ML-DFT (r2SCAN) gives ZnBeSiO4 (space group No. 161) an average electron effective mass of 0.5 m0.

ML-DFT (r2SCAN) predicts that the (111) facet of Rb2LiAlBr6 (space group No. 225) has an ionisation energy of 6.0 eV.